Machine-learning estimates, not calculations

Q: What does estimated hybrid DFT (HSE06) give for the complex formed by an interstitial chlorine atom and a lutetium dopant on a gallium site in As1 Ga1 (remark: shallow levels aren't counted)?
A: The (+1/-1) transition level above the valence band is 0.71 eV.

Q: What does ML-estimated hybrid DFT (HSE06) give for the complex formed by an oxygen-on-zirconium antisite defect and a germanium dopant on a zirconium site in monoclinic ZrO2 (P21/c) (remark: shallow levels aren't counted)?
A: The (+2/+1) double donor level above the valence band is 1.1 eV.

Task: estimate the ML-predicted hybrid DFT (HSE06) result for the complex formed by an interstitial beryllium atom and an yttrium dopant on an aluminum site in α-Al2O3 (remark: shallow levels aren't counted).
Answer: (-1/-2) double acceptor level above the valence band 8.07 eV

Q: What does ML-predicted hybrid DFT (HSE06) give for the complex formed by an interstitial chlorine atom and a barium dopant on a boron site in cubic BN (remark: shallow levels aren't counted)?
A: The (0/-1) acceptor level above the valence band is 4.64 eV.